monoclinic SrAu4Mg2 (space group C2/m, No. 12) by ML-r2SCAN -> volume-normalised absorption cross-section of a small spherical particle in water over 700–1350 nm 4.72 μm²/μm³
hexagonal Ba3AgIn3Sn2 (space group P-62m, No. 189) by ML-r2SCAN -> volume-normalised absorption cross-section of a small spherical particle in water over 700–1350 nm 4.28 μm²/μm³
Sr4Zn2Ni9P7 (space group R-3m) by ML-r2SCAN -> volume-normalised absorption cross-section of a small spherical particle in water over 700–1350 nm 8.23 μm²/μm³
BaAu2Hf (space group I-4m2) by ML-r2SCAN -> volume-normalised absorption cross-section of a small spherical particle in water over 700–1350 nm 6.98 μm²/μm³
tetragonal V2IrIn (space group P4/mmm, No. 123) by ML-r2SCAN -> volume-normalised absorption cross-section of a small spherical particle in water over 700–1350 nm 3.71 μm²/μm³
tetragonal LaNiIn3 (space group I4mm, No. 107) by ML-r2SCAN -> volume-normalised absorption cross-section of a small spherical particle in water over 700–1350 nm 6.17 μm²/μm³
Zn2Co2Ge (space group Immm) by ML-r2SCAN -> volume-normalised absorption cross-section of a small spherical particle in water over 700–1350 nm 5.26 μm²/μm³
tetragonal VYN6 (space group P4/mmm, No. 123) by ML-r2SCAN -> volume-normalised absorption cross-section of a small spherical particle in water over 700–1350 nm 7.06 μm²/μm³
monoclinic Zr2AgCu2 (space group C2/m, No. 12) by ML-r2SCAN -> volume-normalised absorption cross-section of a small spherical particle in water over 700–1350 nm 4.94 μm²/μm³
tetragonal Ba2SiBAs2Pd12O2 (space group P4/mmm, No. 123) by ML-r2SCAN -> volume-normalised absorption cross-section of a small spherical particle in water over 700–1350 nm 5.77 μm²/μm³
rhombohedral La2Sc3Nb10Ru10 (space group R3m, No. 160) by ML-r2SCAN -> volume-normalised absorption cross-section of a small spherical particle in water over 700–1350 nm 3.34 μm²/μm³
monoclinic Ca6Al19CuSn2P3 (space group Pm, No. 6) by ML-r2SCAN -> volume-normalised absorption cross-section of a small spherical particle in water over 700–1350 nm 3.75 μm²/μm³
tetragonal Cu2MgAl (space group P4/mmm, No. 123) by ML-r2SCAN -> volume-normalised absorption cross-section of a small spherical particle in water over 700–1350 nm 4.95 μm²/μm³
SrPdAgSb2 (space group I-4m2) by ML-r2SCAN -> volume-normalised absorption cross-section of a small spherical particle in water over 700–1350 nm 8.13 μm²/μm³
orthorhombic La2GaSe (space group Cmcm, No. 63) by ML-r2SCAN -> volume-normalised absorption cross-section of a small spherical particle in water over 700–1350 nm 8.9 μm²/μm³
cubic MnPd3Cu4 (space group Im-3m, No. 229) by ML-r2SCAN -> volume-normalised absorption cross-section of a small spherical particle in water over 700–1350 nm 4.98 μm²/μm³
rhombohedral Mn3VSe6 (space group R-3, No. 148) by ML-r2SCAN -> volume-normalised absorption cross-section of a small spherical particle in water over 700–1350 nm 9.7 μm²/μm³
monoclinic La4Sn6PtRh (space group Cm, No. 8) by ML-r2SCAN -> volume-normalised absorption cross-section of a small spherical particle in water over 700–1350 nm 5.38 μm²/μm³
Mn2FeB4Ir14 (space group Cm) by ML-r2SCAN -> volume-normalised absorption cross-section of a small spherical particle in water over 700–1350 nm 3.00 μm²/μm³
monoclinic BaMg3Ag2 (space group C2/m, No. 12) by ML-r2SCAN -> volume-normalised absorption cross-section of a small spherical particle in water over 700–1350 nm 3.46 μm²/μm³
orthorhombic Mg2Ni3Si2 (space group Pmma, No. 51) by ML-r2SCAN -> volume-normalised absorption cross-section of a small spherical particle in water over 700–1350 nm 4.84 μm²/μm³
Ti2V2Ni (space group I4/mmm) by ML-r2SCAN -> volume-normalised absorption cross-section of a small spherical particle in water over 700–1350 nm 3.90 μm²/μm³
CaNi3Be2 (space group P6/mmm) by ML-r2SCAN -> volume-normalised absorption cross-section of a small spherical particle in water over 700–1350 nm 4.44 μm²/μm³
orthorhombic Pd3MgSb2 (space group Cmc21, No. 36) by ML-r2SCAN -> volume-normalised absorption cross-section of a small spherical particle in water over 700–1350 nm 5.09 μm²/μm³
hexagonal Lu2MoFe3 (space group P63/mmc, No. 194) by ML-r2SCAN -> volume-normalised absorption cross-section of a small spherical particle in water over 700–1350 nm 4.23 μm²/μm³
orthorhombic Ba3YGa12Ir4 (space group Imma, No. 74) by ML-r2SCAN -> volume-normalised absorption cross-section of a small spherical particle in water over 700–1350 nm 5.07 μm²/μm³
orthorhombic La3Ni2Au3 (space group Cmcm, No. 63) by ML-r2SCAN -> volume-normalised absorption cross-section of a small spherical particle in water over 700–1350 nm 5.59 μm²/μm³
monoclinic LaAg3PdAu (space group P2/m, No. 10) by ML-r2SCAN -> volume-normalised absorption cross-section of a small spherical particle in water over 700–1350 nm 5.61 μm²/μm³
tetragonal Sc2CuIn8 (space group P4/mmm, No. 123) by ML-r2SCAN -> volume-normalised absorption cross-section of a small spherical particle in water over 700–1350 nm 3.40 μm²/μm³
tetragonal LaSiAl3 (space group I4mm, No. 107) by ML-r2SCAN -> volume-normalised absorption cross-section of a small spherical particle in water over 700–1350 nm 4.35 μm²/μm³
Mn3Pd6Ag (space group Cmmm) by ML-r2SCAN -> volume-normalised absorption cross-section of a small spherical particle in water over 700–1350 nm 4.83 μm²/μm³
hexagonal NdIrGe (space group P63/mmc, No. 194) by ML-r2SCAN -> volume-normalised absorption cross-section of a small spherical particle in water over 700–1350 nm 5.99 μm²/μm³